Approximate values: calculated results with some random noise added.

The approximate r²SCAN prediction for the E_seg (relative to bulk GaAs) of In in place of Al or Ga at the interface of Al0.5Ga0.5As on GaAs(001) (1.56×10¹⁴ per cm²) is about 0.00 eV.
For the work of separation with slabs frozen at the interface geometry of a film of Mo3Ir on HfO2 (remark: a learned potential made the glass), approximate r²SCAN yields about 2.9 J m-2.
The association energy for neutral defects (> 0 is attractive) obtained with approximate HSE06 for a Si vacancy next to a H interstitial in beta-silicon nitride (remark: the host may rearrange around v_Si–H_i(0); v_Si can rearrange into a lower defect) is about 5.6 eV.
The approximate r²SCAN number for the metastable (2+/1+) double donor level above the valence band of an O vacancy next to a H interstitial in cassiterite (stannic oxide) (remark: the atom fills the vacancy) is about 0.06 eV.
Note on Hf replacing Al next to an O vacancy in theta-aluminium oxide: (1+/0) donor level above the valence band with approximate HSE06 is 4.71 eV.
Using approximate r2SCAN+rVV10 with HSE06 band edges, we find that the E_c − E_F at the interface for the W(110)–polar orthorhombic hafnia-structured HfO2(210) interface is 2.2 eV.
The value we adopt for the approximate r2SCAN (Ansatz, on a learned potential's structure, coarse mesh) energy of segregation per defect of a (20-23) grain boundary in Ru with C in hole 1 and S for its roomy atom and its tight atom taken out is about -2.17 eV.
